Estimates only: a machine-learned model predicted what each named method would give, and no value below is a calculation or measurement. Some random noise has been added.

As for the Bi(0001)/rutile-type SiO₂(110) interface with B at a dose of 1.0e15 cm^-2 (remark: this method failed a lab check: a work of adhesion's change between two substrates), the relaxed separation work (lower of the values for leaving the impurity on the film or on the substrate) with ML-r2SCAN+rVV10 comes out at 0.4 J/m^2.
According to ML-r2SCAN+rVV10, the film-substrate work of separation (including relaxation, with the impurity remaining on the surface where it is more stable) for Ni(111) on N-ended Ta₂N(11-21) with 0.26 ML of Al between them (remark: this method has passed no lab check, and failed one on pairs that react) equals about 2.58 J/m^2.
At the ML-r²SCAN level, the relaxed interfacial work of separation for the Nb(110)/Ta₂C(01-11) junction incorporating 9.2 Mn atoms per square nanometre (remark: not checked against measurements) is 4.6 J/m^2.
System: the Cu(111)/Pd₂Si(0001) junction incorporating 11.1 atoms of F per square nanometre (remark: not checked against measurements); functional: ML-r²SCAN; work of separation after relaxation: 0.57 J/m^2.
For reference, the ML-r²SCAN impurity-modified work of separation for Nb(110) in contact with Ta-ended tungsten carbide-type TaN(0001) across an interface containing an amount of O equivalent to 0.92 ML (remark: not checked against measurements) is 1.79 J/m^2.
Method: ML-r²SCAN; property: interfacial work of separation (both surfaces relaxed, impurity retained by the one that binds it more strongly); structure: the Al(111)/LaB₆(111) interface after the addition of F at an areal density of 9.0 nm^-2 (remark: not checked against measurements); value: about 0.17 J/m^2.
This section concerns Ti-ended Ti₂AlN(0001) covered first with 3.9e14 S atoms per square centimetre and then with Nb(110) (remark: this method has passed no lab check, and failed one on pairs that react), whose work of separation after relaxation in ML-r2SCAN+rVV10 is about 3.41 J/m^2.
For the relaxed work of separation (impurity left on the energetically preferred surface) for the Mo(110)/Co-ended CoSi(111) junction incorporating 4.0 F atoms per square nanometre (remark: not checked against measurements), the ML-r²SCAN value is 2.0 J/m^2.
The short answer is that the ML-r²SCAN relaxed adhesion energy (work per area to split the interface, minimized over which surface keeps the impurity) for a film of Co(0001) on tetragonal zirconia-type HfO₂(001) with 1.3e15 Mg atoms per square centimetre at the interface (remark: not checked against measurements) is 0.8 J/m^2.
Checked the ML-r2SCAN+rVV10 relaxed work of adhesion for an overlayer of Cr(110) on Pd₂Si(10-11) with Cl at a coverage of 0.21 ML at the buried interface (remark: this method has passed no lab check, and failed one on pairs that react) and got 1.55 J/m^2.
If you need the relaxed interfacial work of separation for Rh(001) on AlF₃(10-10) with 1.3e15 Ti atoms per square centimetre where the two meet (remark: not checked against measurements), ML-r²SCAN gives 1.2 J/m^2.
For the Pb(001)/Pd₂Si(10-11) junction incorporating a sheet density of 8.2e14 Cl atoms per cm² (remark: this method has passed no lab check, and failed one on pairs that react), ML-r2SCAN+rVV10 gives the relaxed work of adhesion as about 0.82 J/m^2.
[ML-r2SCAN+rVV10] The film-substrate work of separation (including relaxation, with the impurity remaining on the surface where it is more stable) for the Cd(0001)/B-ended NbB₂(0001) junction incorporating a sheet density of 8.6e14 C atoms per cm² (remark: this method has passed no lab check, and failed one on pairs that react) is about 1.0 J/m^2.
Estimated separation energy per unit area (after relaxation, impurity kept on the side that minimizes the energy) for Co(0001) in contact with Y₂SiO₅(-111) across an interface containing Cl at a dose of 1.2e15 cm^-2 (remark: not checked against measurements) (ML-r²SCAN): 0.5 J/m^2.
With the ML-r2SCAN+rVV10 functional, the relaxed work of separation (cost per unit area of detaching the film, with the impurity on the more favourable face) for Pb(001) in contact with NiSi(111) across an interface containing 7.9 atoms of B per square nanometre (remark: this method has passed no lab check, and failed one on pairs that react) works out to 1.1 J/m^2.
ML-r2SCAN+rVV10 work of separation after relaxation for Mo(110) on BaO-ended BaTiO₃(001) with Zr impurities at 6.3e14 cm⁻² between them (remark: this method failed a lab check: a work of adhesion's change between two substrates): about 1.5 J/m^2.
